Estimated by a model fitted to DFT

With surrogate HSE06, we obtain for a Li_Al substitution next to interstitial Mn in 2H-AlN (remark: shallow levels aren't counted) a ε(0/-1) referenced to the valence band edge of 3.36 eV.